Q: What does ML-r²SCAN+rVV10 give for KBa2Ge3SbSe (Fmm2)?
A: The electron band mass is 0.51 m_0.

Q: What does ML-r²SCAN give for tantalum niobium nitride (Ta7Nb12N20) (R-3m)?
A: The predicted bandgap energy is 0.00 eV.